Estimates, from a fitted model

For each compound: ML-estimated mean atomic volume [Å³ per atom]; ML-estimated bulk modulus [GPa]; ML-estimated thermal conductivity [W/(m K)]
Nb3Eu3Ba6SiO20 = 15.0 127 2.4
Ga2InTb2 = 23 71 12
Fe4Ga3ErO12 = 10.4 201 4.7
Cs2TeI3 = 49 9.6 0.40
VH2SNF10 = 12.4 12.5 1.0
SrH4C5N2O5 = 10.8 24.2 2.1
CsGaH8N4 = 11.2 23.6 1.8
AgSmS2 = 22 65 0.9
Zn2TaLaN4 = 14.0 131 3.7
Gd2SiB2O8 = 10.6 165 4.3
LaH6Au3C6N6S3 = 15.8 17.3 1.8
PtGa2Br = 21 55 12
Mg4Er8Ba5O21 = 14.1 127 2.0
NiNa2C4N4 = 16.0 21.4 2.6
AgF4LiS4V2 = 16.2 36.9 1.1
AgLaSrS3 = 24 55 1.1
Be2CaSb2 = 22 57 7.3
Zr7Os2O7 = 13.5 204 5.0
AuAgN4O12 = 13.5 17.5 1.3
Zn0.43Mg0.57Ga2O4 = 10.3 189 8
Au2Sr4BaO8 = 15.7 97 1.9
Nb2VMgSrO9 = 12.4 110 1.6
B2HfO6Sr [#148] = 12.0 112 5.2
Zn6ScAs6 = 20.0 68 2.0